Estimates, from a fitted model

Columns: ML-estimated fundamental gap [eV]; ML-estimated atomic volume [Å^3]; ML-estimated Young's modulus [gigapascals]
KNaO is 3.4, 17.1, 51
In0.8Al0.09As0.91P0.2 is 0.8, 26, 71
Hf0.75Si0.25O2 [#62] is 6.1, 10.7, 242
NdSbAs2O8 is 3.9, 14.1, 90
Cs2Cd2Se3 is 2.6, 34, 27.4
PdS1.87Se0.05 is 0.8, 19.2, 61
Rb3Nb2PS0.25Se10.75 is 1.5, 29, 24.4
NiCd3Sb8Se16 [#227] is 0.9, 26, 42.5
Sc1.25In0.75O3 is 4.6, 12.3, 202
Cu0.31Ag0.69InTe2 is 0.9, 32, 42.7
Tb4Ti(SO)4 [C2/m] is 0.9, 17.4, 126
PPt0.05Os0.95S is 1.4, 15.1, 316
Er5Br8 is 0.9, 30, 35.6
TeBr is 1.4, 33, 21.0
Cs6K3Nd2Cl15 is 6.5, 36, 21.3
Rb2Nd6ZnPb2S15 is 2.2, 25, 65
Rb2SrGe3Te8 is 1.0, 36, 21.6
H4C6O0.09N2.91Cl is 2.3, 11.3, 16.0
As2Ca0.03Eu0.97Zn2 is 1.1, 22, 89
Cs10Sn3Cl18 is 2.8, 37, 13.9
ZnP0.06Mo0.94O4 is 3.7, 14.1, 82
HfIr2Se6 [#164] is 0.9, 21, 65
Ba0.9Ni0.1O is 2.8, 20, 89
RbCd2Cl5 is 4.8, 27, 23.3